Read every value below as a machine-learned estimate of what the stated method would give, not as a calculation or measurement. Some random noise has been added.

Using surrogate HSE06, we find that the complex binding energy (energy cost of separating the pair) for neutral pair from neutral constituents for a complex of Pd substituting for Sc and vanadium at an interstitial site in cubic scandium oxide is 3.7 eV.
When an overlayer of Cu3Au(111) on IrO2(101) with 8.2 atoms/nm² of silicon at the buried interface (remark: not checked against measurements) is treated with surrogate r2SCAN, the work of separation (relaxed separated slabs minus the joined interface, per unit area, with the impurity on its preferred side) is 2.10 J/m2.
Surrogate HSE06 | silver incorporated on the silicon sublattice complexed with niobium in an interstitial position in zinc-blende Si0.5Ge0.5 (alloy with ordered site occupancy) | pairing energy (energy released on pairing) for neutral pair from neutral constituents | about 2.17 eV
Note on single-layer MoSe2 containing the sodium adatom and an extra vanadium atom on the monolayer as nearest neighbours: pair stabilization energy (energy saved by combining two neutral defects into a neutral complex) with surrogate HSE06 is 0.3 eV.
Our surrogate r2SCAN estimate of the interfacial segregation energy for the tellurium-on-Si substitution where ScZn (relaxed from COD 1527719) meets Si(100) (remark: an idealized interface) is about -2.4 eV.
If surrogate r2SCAN is used for boron on the Si sublattice at the buried interface of V3Ge-covered Si(111) (remark: an idealized interface), the resulting segregation energy (best interface site versus semiconductor bulk, negative values favour pile-up) is about -1.7 eV.
Note that the surrogate r2SCAN dopant segregation energy (best interface site relative to the semiconductor interior, negative if the interface is preferred) for a single antimony atom replacing Ge at the plane of contact between VSi2 and Ge(111) (remark: an idealized interface) is -1.3 eV.
The relaxed adhesion energy (work per area to split the interface, minimized over which surface keeps the impurity) that surrogate r2SCAN assigns to Sn(100) in contact with WB(110) across an interface containing hydrogen at an areal density of 8.9 nm^-2 (remark: not checked against measurements) is 0.35 J/m2.
The best-site segregation energy obtained with surrogate r2SCAN for an interstitial chromium atom at the plane of contact between YCu5 and Si(110) (remark: an idealized interface) is -2.0 eV.
The table lists the surrogate r²SCAN+rVV10 work of separation (relaxed separated slabs minus the joined interface, per unit area, with the impurity on its preferred side) for a film of Rh(111) on LaAlO3(10-14) with silicon impurities at 9.9e14 cm⁻² at the interface (remark: this method failed a lab check: a work of adhesion's change between two substrates) as 1.6 J/m2.
For Ga on Si's site next to La on Ge's site in zinc-blende SiGe (F-43m, an ordered alloy), the surrogate HSE06 binding energy of the complex (neutral defects, positive means attraction) is about 0.9 eV.
For the Pd(111)/polar orthorhombic hafnia-structured HfO2(210) stack with 1.4e15 titanium atoms per square centimetre between the layers (remark: not checked against measurements), surrogate r2SCAN gives the impurity-modified work of separation as 2.80 J/m2.
The binding energy E_b (neutral pair from neutral constituents, positive = bound) for an O substitutional adjacent to an Y substitutional (O_Ge–Y_Ge) in diamond-cubic germanium (Fd3̄m, No. 227), according to surrogate HSE06, is 3.16 eV.
